Surrogate-model predictions

anatase TiO2 [I41/amd], Al on Ti's site next to I on O's site by ML-HSE06 → Eb (Al_Ti′ + I_O• → (Al_Ti-I_O)×, > 0 is attractive) 0.62 eV
zinc-blende ZnS [F-43m], Ag on Zn's site next to Ca on Zn's site by surrogate HSE06 → Eb (neutral defects, > 0 is attractive) 0.11 eV
wurtzite ZnO, Te_O-Cu_Zn by ML-predicted HSE06 → Eb (Cu_Zn× + Te_O• → (Cu_Zn-Te_O)•, > 0 is attractive) 0.95 eV
β-Ga₂O₃, interstitial Ag (Agᵢ) diffusion, doubly positive by ML-predicted r2SCAN → migration barrier 0.33 eV
α-Al₂O₃ [R3̄c], Mnᵢ-F_O by surrogate HSE06 (remark: shallow levels aren't counted) → (0/1-) charge transition level above the VBM 7.27 eV
Si2N2O [Cmc21], Ga on Si's site next to Ti on Si's site by estimated HSE06 (remark: shallow levels aren't counted) → (1-/2-) charge transition level above the VBM 5.24 eV
wurtzite GaN, S_N-Mo_Ga by estimated HSE06 (remark: shallow levels aren't counted) → (1+/0) charge transition level above the VBM 3.05 eV
monoclinic HfO2 [P21/c], Ta on Hf's site next to interstitial Mn by ML-HSE06 → Eb (Ta_Hf• + Mnᵢ••• → (Ta_Hf-Mnᵢ)••••, > 0 is attractive) -0.46 eV
zinc-blende GaSb [F-43m], Cd on Ga's site next to Si on Sb's site by surrogate HSE06 → Eb (neutral defects, > 0 is attractive) -0.25 eV
zinc-blende GaAs [F-43m], Si on As's site next to Te on As's site by ML-estimated HSE06 → Eb (neutral defects, > 0 is attractive) 1.63 eV
alpha-quartz GeO₂ [P3₁21], Niᵢ-F_O by ML-estimated HSE06 (remark: shallow levels aren't counted) → (1+/1-) charge transition level above the VBM 4.21 eV
ZnTe [F-43m], Be migration by the vacancy mechanism, zinc-blende, on Zn's site, paired with a vacancy of Zn, charge -2 by ML-estimated r2SCAN → migration barrier 1.49 eV
Ge-I, Ni_Ge-Bi_Ge by surrogate HSE06 → Eb (EF at the CBM, > 0 is attractive) 0.8 eV
HfZrO4 [Pc], Al on Zr's site next to Si on O's site, an ordered alloy by surrogate HSE06 (remark: shallow levels aren't counted) → (1+/1-) charge transition level above the VBM 3.45 eV
cubic BAs, Hᵢ-Al_B by estimated HSE06 (remark: shallow levels aren't counted) → (1+/0) charge transition level above the VBM 0.83 eV
wurtzite AlN [P6₃mc], P_Al-O_N by surrogate HSE06 → Eb (EF at the CBM, > 0 is attractive) 2.27 eV
zinc-blende AlAs [F-43m], Cd on Al's site next to Si on Al's site by ML-estimated HSE06 → Eb (EF at the CBM, > 0 is attractive) 0.41 eV
3C-SiC, vacancy-mediated Cu diffusion on the C sublattice, doubly positive by ML-estimated r2SCAN → migration barrier 4.88 eV
alpha-quartz SiO₂, Liᵢ-F_O by ML-HSE06 → Eb (F_O′ + Liᵢ′ → (F_O-Liᵢ)′′, > 0 is attractive) -0.03 eV
romarchite (SnO), Ga_O-C_Sn by estimated HSE06 → Eb (neutral defects, > 0 is attractive) 2.08 eV
2H-WS₂ [P6₃/mmc], V_W-Y_W by ML-predicted HSE06 (remark: shallow levels aren't counted) → (0/1-) charge transition level above the VBM 0.47 eV
orthorhombic YF₃, vacancy-mediated S diffusion on the F sublattice, doubly positive by ML-r2SCAN → migration barrier 1.14 eV
molybdenite (MoS₂) [P6₃/mmc], pair made of an interstitial vanadium atom and C substituting for Mo by surrogate HSE06 (remark: shallow levels aren't counted) → (1+/0) charge transition level above the VBM 0.53 eV
C [Fd-3m], interstitial C next to interstitial Cu by ML-estimated HSE06 (remark: shallow levels aren't counted) → (1+/0) charge transition level above the VBM 1.87 eV